Estimated by a model fitted to DFT

Compound; Space group; System; Functional; Pair binding energy (neutral defects, > 0 is attractive) [eV]
2H-MoS₂; P6₃/mmc, no. 194; tantalum incorporated on the molybdenum sublattice neighboring titanium incorporated on the molybdenum sublattice; ML-HSE06; -0.04